Caption: GeS0.34Se0.66 [Pnma, orthorhombic] unit cell. ML-estimated lowest direct gap: 1.37 electron volts.
Slide 4: Cs2AgBiBr1.37I4.63 at a glance
ML-estimated direct bandgap: 2.05 electronvolts